# Surrogate-model predictions for real and hypothetical materials (not first-principles results)

ML-r2SCAN+rVV10 gives Hf2MoS6 [P-31m] a plasma frequency of 1.4 eV. ML-r2SCAN+rVV10 predicts that NiPdBi<sub>4</sub> [#10] has a plasma frequency of 5.3 eV. ML-DFT (r2SCAN) gives Zr<sub>6</sub>Ti<sub>2</sub>BeAl<sub>4</sub>Pt [#115] a plasma frequency of 2.0 eV. ML-DFT (r2SCAN) gives Y<sub>4</sub>Ag<sub>4</sub>PdPt<sub>3</sub>Au<sub>4</sub> [#216] a plasma frequency of 4.2 eV. ML-r2SCAN+rVV10 predicts that RbCuVTe2Se [Cmcm] has a plasma frequency of 1.5 eV. ML-DFT (r2SCAN) predicts that CaYMgAg [#99] has a plasma frequency of 3.9 eV. ML-DFT (r2SCAN) gives Co2NiPt [Ama2] a plasma frequency of 5.5 eV. ML-DFT (r2SCAN) gives ReAg<sub>4</sub>O<sub>2</sub>F<sub>4</sub> [#38] a plasma frequency of 1.3 eV. ML-DFT (r2SCAN) gives TaBiAl<sub>2</sub> [#29] a plasma frequency of 2.7 eV. ML-DFT (r2SCAN) gives Sr<sub>6</sub>In<sub>3</sub>Si<sub>2</sub>SnAu<sub>18</sub> [#65] a plasma frequency of 3.8 eV. ML-DFT (r2SCAN) predicts that BaMg<sub>6</sub>Zn<sub>3</sub> [#11] has a plasma frequency of 3.5 eV. ML-DFT (r2SCAN) gives Mn6PbSn [P-6m2] a plasma frequency of 2.9 eV. ML-DFT (r2SCAN) predicts that BaOsZn [#14] has a plasma frequency of 1.9 eV. ML-DFT (r2SCAN) gives La<sub>2</sub>Sb<sub>2</sub>IrPd<sub>5</sub>Pt<sub>9</sub> [#156] a plasma frequency of 2.8 eV. ML-DFT (r2SCAN) predicts that LaAgPd<sub>2</sub> [#166] has a plasma frequency of 3.7 eV. ML-DFT (r2SCAN) predicts that ScCo2Si4 [Pnma] has a plasma frequency of 3.0 eV. ML-DFT (r2SCAN) predicts that Sr<sub>8</sub>RhMg<sub>2</sub>Sn [#65] has a plasma frequency of 2.0 eV. ML-DFT (r2SCAN) predicts that Ti<sub>3</sub>Si<sub>4</sub>Se [#119] has a plasma frequency of 2.7 eV. ML-DFT (r2SCAN) gives Li<sub>2</sub>Cr<sub>3</sub>Si<sub>3</sub> [#193] a plasma frequency of 1.7 eV. ML-DFT (r2SCAN) predicts that Ti<sub>7</sub>B<sub>10</sub>C<sub>2</sub> [#166] has a plasma frequency of 3.6 eV. ML-DFT (r2SCAN) predicts that FeTa2Zn [P4mm] has a plasma frequency of 4.0 eV. ML-r2SCAN+rVV10 gives Dy<sub>2</sub>SbSe [#59] a plasma frequency of 4.1 eV. ML-DFT (r2SCAN) predicts that Sc5Pd2Ta4 [Pbam] has a plasma frequency of 2.4 eV. ML-DFT (r2SCAN) gives AgTeSe [P-3m1] a plasma frequency of 3.9 eV. ML-DFT (r2SCAN) gives Mg3Ti3Cr9BIr [Cm] a plasma frequency of 1.6 eV. ML-DFT (r2SCAN) gives MgIrO<sub>4</sub> [#65] a plasma frequency of 1.1 eV. ML-DFT (r2SCAN) gives Ca<sub>2</sub>ZnTcO<sub>6</sub> [#14] a plasma frequency of 0.4 eV. ML-r2SCAN, from the Fermi surface predicts that V<sub>3</sub>Sn [#194] has a mean plasma frequency of 1.9 eV. ML-DFT (r2SCAN) gives LaTi26Tc27 [Pm-3m] a plasma frequency of 5.9 eV. ML-DFT (r2SCAN) predicts that Ti<sub>4</sub>Rh<sub>5</sub>Al [#123] has a plasma frequency of 4.3 eV. ML-DFT (r2SCAN) gives VNi4Pd9Pt3 [R3m] a plasma frequency of 4.1 eV. ML-DFT (r2SCAN) predicts that MgHoAl6 [Pnnm] has a plasma frequency of 5.3 eV.